Learned estimates of DFT results for materials that may not exist (not first-principles results)

formula, symmetry, case, theory, result
Ba4PdAu3, "P4/mmm, #123", -, ML-r2SCAN, shear modulus 15 GPa
Zr3NbN3, "Cmcm, #63", "neutral nitrogen monovacancy, N-rich growth conditions", ML-r2SCAN, formation energy 3.5 eV